Calculated results with some random noise added

Q: What does approximate HSE06 give for Ti at a site normally held by Zr and the La-on-Zr substitution side by side in monoclinic ZrO2?
A: The transition level for 0/-1 relative to the VBM is 1.03 eV.

Q: What does approximate HSE06 give for the Ga_Sb substitutional defect as a nearest neighbour of Be substituting for Ga in cubic GaSb?
A: The energy lowering upon pairing, Be_Ga(-1) + Ga_Sb(-2) → Be_Ga–Ga_Sb(-3) is -1.08 eV.

Q: What does approximate HSE06 give for Sb at a site normally held by Si next to a single Ni interstitial in Si-I?
A: The binding energy for E_F pinned at mid-gap is 0 eV.

Q: What does approximate HSE06 give for a complex of N at an O site and a H_i interstitial in theta-Al2O3 in C2/m?
A: The defect-pair binding energy for N_O(+1) + H_i(+1) → N_O–H_i(+2) is -0.36 eV.

Task: estimate the approximate HSE06 result for a nearest-neighbor pair of N substituting for O and a Mg atom occupying a Sc site in cubic Sc2O3 in Ia-3.
Answer: binding energy associated with Mg_Sc(-1) + N_O(+3) → Mg_Sc–N_O(+2) 1.52 eV

Task: estimate the approximate HSE06 result for one Cd atom in place of a host Ga atom and Li on the Ga sublattice side by side in wurtzite GaN.
Answer: transition level above valence band (-2/-3) 1.59 eV

Q: What does approximate HSE06 give for the Ba_Hf-W_Hf complex in monoclinic HfO2 (remark: the host may rearrange around Ba_Hf(0))?
A: The neutral binding energy is 4.75 eV.

Q: What does approximate HSE06 give for phosphorus at a silicon site paired with titanium at a hafnium site in hafnon, HfSiO4?
A: The +1/0 ionization level above the VBM is 3.61 eV.

Task: estimate the approximate HSE06 result for the O_F-O_F pair in fluorite CaF2 (remark: the host may rearrange around O_F(+1)).
Answer: complex binding energy, O_F(0) + O_F(+1) → O_F–O_F(+1) 3.95 eV

Task: estimate the approximate HSE06 result for a nearest-neighbor pair of a hydrogen atom at an interstitial site and an O_Se substitution in 2H-WSe2.
Answer: transition level for 0/-1 relative to the VBM 2.03 eV

Q: What does approximate HSE06 give for Al at a Sn site in rutile SnO2?
A: The (0/-1) level measured from the valence band maximum is 0.43 eV.

Q: What does approximate HSE06 give for the 1NN complex of the C-on-O substitution with Hf occupying one Si site in α-quartz SiO2 (remark: C_O–Hf_Si(+2) may not be converged; the host may rearrange around C_O–Hf_Si(+2))?
A: The binding energy (positive if they attract) (C_O(+2) + Hf_Si(0) → C_O–Hf_Si(+2)) is 1.34 eV.

Task: estimate the approximate HSE06 result for substitutional Mg on the Al site in the first coordination shell of the Ca_Al substitutional defect in wurtzite AlN.
Answer: energy lowering upon pairing, Ca_Al(0) + Mg_Al(0) → Ca_Al–Mg_Al(0) 0.51 eV

Q: What does approximate r2SCAN give for S_O bound to a nearest-neighbour O vacancy in charge state 0 in Ga2O3 (β-phase)?
A: The hopping barrier for long-range diffusion (along [0 1 0]) is 3.46 eV.

Task: estimate the approximate HSE06 result for N occupying one C site as a nearest neighbour of one N atom in an interstitial position in 4H-SiC (remark: N_i can rearrange into a lower defect).
Answer: binding energy evaluated at mid-gap 1.16 eV

Q: What does approximate r2SCAN give for Mn migration by the interstitial mechanism in GaAs in F-43m (zinc-blende, charge +2, unpaired electrons: 5)?
A: The migration enthalpy (in all three dimensions) is 1 eV.

Task: estimate the approximate HSE06 result for Al on Zr's site in HfZrO4 in Pc (an ordered alloy) (remark: the host may rearrange around Al_Zr(+1)).
Answer: +1/0 thermodynamic level (from VBM) 0.4 eV

Task: estimate the approximate HSE06 result for Si on La's site next to a vacancy of La in hexagonal La2O3 (remark: the host may rearrange around Si_La–v_La(+1); Si_La–v_La can rearrange into a lower defect; the host may rearrange around v_La(0)).
Answer: binding energy associated with Si_La(+1) + v_La(0) → Si_La–v_La(+1) 0.91 eV

Task: estimate the approximate r2SCAN result for vacancy-assisted Mg on Al sites (with V_Al), q = -4 in AlAs in F-43m (zinc-blende) (remark: The guest and the vacancy have formal charges of one sign, so they may repel, and be kept together only by the definition; In r2SCAN a form with the empty site further from the guest, or the host further rearranged, lies up to 0.3 eV below the lowest compact form; The r2SCAN search in 216 sites also met a path whose top is at only about 1.5 eV).
Answer: energy barrier for diffusion (excluding formation) (in all three dimensions) 1.96 eV

Task: estimate the approximate HSE06 result for a vacancy of Zn next to interstitial H in InGaZnO4 in P2/m (an ordered alloy) (remark: the host may rearrange around v_Zn–H_i(+2); a lower state of v_Zn–H_i(+2) may be missing; the host may rearrange around v_Zn(+1); a lower state of v_Zn(+1) may be missing).
Answer: binding energy for v_Zn(+1) + H_i(+1) → v_Zn–H_i(+2) 0.36 eV

Task: estimate the approximate r2SCAN result for the +3 state of interstitial Sb in InP in F-43m (zinc-blende).
Answer: diffusion barrier (in all three dimensions) 0.69 eV

Q: What does approximate HSE06 give for Cl on S's site next to Cl on S's site in zinc-blende ZnS (remark: the host may rearrange around Cl_S–Cl_S(0))?
A: The binding energy (positive if they attract) (Fermi level at the conduction band's bottom) is 0.83 eV.

Q: What does approximate HSE06 give for a complex of a N_S substitution and a tungsten atom occupying a molybdenum site in 2H-MoS2 in P63/mmc?
A: The binding energy with pair and constituents neutral is -0.06 eV.

Q: What does approximate HSE06 give for N on O's site next to Si on Ge's site in quartz-type GeO2 (remark: the host may rearrange around N_O–Si_Ge(+2); the host may rearrange around N_O(+2))?
A: The energy gain upon N_O(+2) + Si_Ge(0) → N_O–Si_Ge(+2) is 0 eV.